Estimated by a model fitted to DFT

Q: What does ML-estimated r2SCAN+rVV10 give for the cubic YMg(100)/cubic YPt3(100) interface?
A: The work of separation is 4.72 J/m².

Task: estimate the ML-estimated r2SCAN+rVV10 result for the orthorhombic BiTi8O7(010)/fcc Pb(111) interface.
Answer: work of separation 1.05 J/m²

Q: What does ML-estimated r2SCAN+rVV10 give for the rutile RuO2(100)/rhombohedral Ni3Se2(10-11) interface?
A: The work of separation is 1.07 J/m².

Task: estimate the ML-estimated r2SCAN+rVV10 result for the tetragonal Hf2Si(001)/α-MoB(001) interface.
Answer: work of separation 4.64 J/m²

Task: estimate the ML-estimated r2SCAN+rVV10 result for I4/mmm Ca4As2O(103) on P-4m2 HgCdTe2(100) [zincblende (110)].
Answer: work of separation 1.03 J/m²

Task: estimate the ML-estimated r2SCAN+rVV10 result for the cubic LaNi2(111)/orthorhombic OsP2(010) interface (remark: this method failed a lab check: work of separation).
Answer: work of separation 2.93 J/m²

Q: What does ML-estimated r2SCAN+rVV10 give for the cubic V3Sn(100)/cubic MgS(100) interface (remark: this method failed a lab check: work of separation)?
A: The work of separation is 1.08 J/m².

Task: estimate the ML-estimated r2SCAN+rVV10 result for the delafossite PtCoO2(01-12)/tetragonal BaTiO3(110) interface (remark: this method failed a lab check: work of separation).
Answer: work of separation 0.97 J/m²

Q: What does ML-estimated r2SCAN+rVV10 give for the fcc Co(100)/cubic Rb2PbCl6(100) interface (remark: this method failed a lab check: work of separation)?
A: The work of separation is 0.52 J/m².

Q: What does ML-estimated r2SCAN+rVV10 give for the hexagonal SrAg5(11-21)/orthorhombic SrCaGe(001) interface (remark: this method failed a lab check: work of separation)?
A: The work of separation is 1.34 J/m².

Q: What does ML-estimated r2SCAN+rVV10 give for P63/mmc Zr(10-11) on P-6m2 MoC(11-20)?
A: The work of separation is 4.54 J/m².

Task: estimate the ML-estimated r2SCAN+rVV10 result for the A15 Nb3Te(100)/tetragonal Ba2SnO4(001) interface (remark: this method failed a lab check: work of separation).
Answer: work of separation 1.37 J/m²

Task: estimate the ML-estimated r2SCAN+rVV10 result for Fm-3m Pt(110) on I41/amd WB(001).
Answer: work of separation 4.64 J/m²

Q: What does ML-estimated r2SCAN+rVV10 give for the tetragonal Sn(100)/cubic CeO2(111) interface (remark: this method failed a lab check: work of separation)?
A: The work of separation is 0.95 J/m².

Q: What does ML-estimated r2SCAN+rVV10 give for the β-Ta2N(10-10)/orthorhombic Ti3B4(001) interface?
A: The work of separation is 3.65 J/m².

Task: estimate the ML-estimated r2SCAN+rVV10 result for P63/mmc V2AlC(0001) on Cmcm HfTe5(010).
Answer: work of separation 1.99 J/m²

Q: What does ML-estimated r2SCAN+rVV10 give for the TaN(10-10) [P-62m]/cubic AgCl(100) interface (remark: this method failed a lab check: work of separation)?
A: The work of separation is 2 J/m².

Q: What does ML-estimated r2SCAN+rVV10 give for Fm-3m Ag(100) on P-421c Pd4Se(001)?
A: The work of separation is 2.7 J/m².

Q: What does ML-estimated r2SCAN+rVV10 give for W(110)/MoO2(−101) (remark: this method has passed no lab check, and failed one on pairs that react)?
A: The work of separation is 3.24 J/m².

Q: What does ML-estimated r2SCAN+rVV10 give for the L12 VIr3(110)/orthorhombic Zr2Se(100) interface?
A: The work of separation is 3.79 J/m².

Task: estimate the ML-estimated r2SCAN+rVV10 result for the tetragonal Mn3Ga(001)/hexagonal MoC(10-10) interface.
Answer: work of separation 4.6 J/m²

Task: estimate the ML-estimated r2SCAN+rVV10 result for Pm-3m SrTiO3(100) on Pbcn Rh2S3(100).
Answer: work of separation 0.81 J/m²

Q: What does ML-estimated r2SCAN+rVV10 give for the L10 NbIr(101)/orthorhombic P(010) interface (remark: this method failed a lab check: work of separation)?
A: The work of separation is 2.55 J/m².

Q: What does ML-estimated r2SCAN+rVV10 give for the cubic MgAu(100)/rutile IrO2(100) interface?
A: The work of separation is 3.55 J/m².

Q: What does ML-estimated r2SCAN+rVV10 give for the rhombohedral RbSmSe2(0001)/cubic GaN(110) interface?
A: The work of separation is 0.43 J/m².

Q: What does ML-estimated r2SCAN+rVV10 give for P4/mmm MnGa(001) on P63/mmc Pt2Si3(0001)?
A: The work of separation is 3.4 J/m².

Task: estimate the ML-estimated r2SCAN+rVV10 result for the cubic Ir(111)/cubic Mo3Ga(111) interface.
Answer: work of separation 5.1 J/m²

Q: What does ML-estimated r2SCAN+rVV10 give for Au(001)/C54-structured TiSi2(010) (remark: this method has passed no lab check, and failed one on pairs that react)?
A: The work of separation is 2.67 J/m².

Q: What does ML-estimated r2SCAN+rVV10 give for the orthorhombic PbCl2(100)/cubic PbSe(110) interface?
A: The work of separation is 0.28 J/m².

Task: estimate the ML-estimated r2SCAN+rVV10 result for the CsCl-type LiTl(110)/fcc Al(100) interface.
Answer: work of separation 1.41 J/m²

Q: What does ML-estimated r2SCAN+rVV10 give for Fm-3m Cu(111) on Fddd RuGa2(111) (remark: this method failed a lab check: work of separation)?
A: The work of separation is 2.82 J/m².

Task: estimate the ML-estimated r2SCAN+rVV10 result for Al(111) on ZnTiO3(0001) (ilmenite structure) (remark: this method failed a lab check: a work of adhesion's change between two substrates).
Answer: work of separation 1.07 J/m²